Machine-learning estimates, not calculations

3C-SiC (F-43m), 1NN complex of Sn substituting for Si with As on the Si sublattice
functional: surrogate HSE06
binding energy of the pair in charge state +1: -0.05 eV

diamond cubic Si (Fd-3m), P-on-Si substitution with Cu at an interstitial site as its nearest neighbour
functional: ML-predicted HSE06
complex binding energy, P_Si(+1) + Cu_i(0) + e⁻ → P_Si–Cu_i(0): 0.45 eV

wurtzite GaN (P63mc), interstitial O atom with Zn at a site normally held by Ga as its nearest neighbour
functional: estimated HSE06
binding energy associated with Zn_Ga(-1) + O_i(0) → Zn_Ga–O_i(-1): 0.16 eV

wurtzite BeO (P63mc), Li on Be's site next to Sc on Be's site
functional: estimated HSE06
reaction energy gain for Li_Be(-1) + Sc_Be(+1) → Li_Be–Sc_Be(0): 0.71 eV

monoclinic HfO2, single B atom replacing Hf and Nb on the Hf sublattice side by side
functional: ML-HSE06
reaction energy gain for B_Hf(-1) + Nb_Hf(+1) → B_Hf–Nb_Hf(0): 0.6 eV

bixbyite In2O3 (Ia-3), In_i interstitial beside substitutional Nb on the In sublattice
functional: surrogate HSE06
binding energy of the complex formed via Nb_In(+2) + In_i(+1) + 2 e⁻ → Nb_In–In_i(+1): 0.23 eV

α-quartz SiO2, Ba_Si-K_i complex
functional: ML-estimated HSE06
binding energy (positive if they attract) (Ba_Si(0) + K_i(+1) → Ba_Si–K_i(+1)): 1.49 eV

zinc-blende AlAs, C_As-Li_Al pair
functional: ML-estimated HSE06
binding energy (positive if they attract) (Fermi level at mid-gap): -0.55 eV

rock-salt MgO, O vacancy next to interstitial Cr
functional: ML-estimated HSE06
complex binding energy for total charge +2: 0.72 eV

ZB GaAs, Se substituting for As adjacent to an interstitial Ni atom
functional: estimated HSE06
binding energy (positive if they attract) (Fermi level at the valence band's top): -0.26 eV

fluorite CaF2, nearest-neighbor pair of O substituting for F and a Hf_Ca substitution
functional: ML-predicted HSE06
equilibrium binding energy at the conduction band's bottom: 0.14 eV

β-Ga2O3, Li occupying one Ga site in the first coordination shell of O at an interstitial site
functional: ML-predicted HSE06
binding energy of the pair in charge state -1: 1.59 eV